Neural-network predictions for possibly hypothetical materials:

Compound; Symmetry; Functional; Bulk modulus [GPa]
RaTl4S7; Pmn21, orthorhombic; ML-r2SCAN meta-GGA; 20.0